Estimated by a model fitted to DFT

4H-SiC in P63mc, one Ag atom in place of a host C atom directly beside a single Ge atom replacing Si by surrogate HSE06 -> binding energy (positive if they attract) (Ag_C(-2) + Ge_Si(0) → Ag_C–Ge_Si(-2)) 0.11 eV
h-BN, nearest-neighbor pair of a B vacancy and In substituting for B by estimated HSE06 -> equilibrium binding energy at the conduction band's bottom 1.55 eV
α-Al2O3, nearest-neighbor pair of Se at an O site and substitutional As on the O sublattice by ML-HSE06 -> binding energy, neutral complex from neutral partners 0.71 eV
monoclinic HfO2 in P21/c, nearest-neighbour configuration of N at an interstitial site and a single In atom replacing Hf by ML-HSE06 -> binding energy at E_F = mid-gap -0.02 eV